Calculated results with some random noise added

formula, symmetry, system, method, remark, result
monoclinic HfO2, P21/c, Lu on Hf's site next to interstitial F, approximate HSE06, Lu_Hf–F_i(0) can rearrange into a lower defect; the host may rearrange around Lu_Hf–F_i(0); the host may rearrange around Lu_Hf–F_i(-1); Lu_Hf–F_i can rearrange into a lower defect, (0/−1) defect level above the top of the valence band 1.13 eV
monoclinic HZO (HfZrO4), Pc, "point defect Y_Hf, atomically ordered alloy", approximate HSE06, -, (0/−1) defect level below the bottom of the conduction band 4.73 eV
gallium nitride (GaN), -, In_Ga-Mn_Ga complex, approximate HSE06, -, "binding energy Eb (In_Ga⁰ + Mn_Ga⁻¹ ⇌ (In_Ga-Mn_Ga)⁻¹, positive means attraction) -0.3 eV"
β-silicon carbide, -, C_Si-H_i complex, approximate HSE06, -, "binding energy Eb (C_Si⁰ + H_i⁺¹ + e⁻ ⇌ (C_Si-H_i)⁰, positive means attraction) 2.25 eV"
alpha-quartz silica, P3_221, P_Si-V_O complex, approximate HSE06, the host may rearrange around P_Si–v_O(+2), "binding energy Eb (P_Si⁺¹ + V_O⁺¹ ⇌ (P_Si-V_O)⁺², positive means attraction) 0.38 eV"
monoclinic ZrO2, P21/c, Sc on Zr's site next to interstitial F, approximate HSE06, Sc_Zr–F_i can rearrange into a lower defect; F_i can rearrange into a lower defect, "binding energy Eb (EF at midgap, positive means attraction) -0.16 eV"